| Formula | Symmetry | Theory | High-frequency dielectric constant |
|---|---|---|---|
| Li2SiS3 | Cc | ML-r2SCAN | 4.03 |